Machine-learning estimates for possibly hypothetical materials.

Calculations on Cu3MgSi2 (Immm, orthorhombic) with ML-r²SCAN yield a shear modulus of 45.8 GPa.

Calculations on RhGaZn2Al4Ti5 (Fm-3m, cubic) with ML-r²SCAN yield a shear modulus of 78 GPa.

Calculations on Sc3Mo4Si (P4mm, tetragonal) with ML-r²SCAN yield a shear modulus of 62 GPa.

With ML-r²SCAN, we obtain for Ti15Al6Si8B4W12N15 (Pm) a shear modulus of 154 GPa.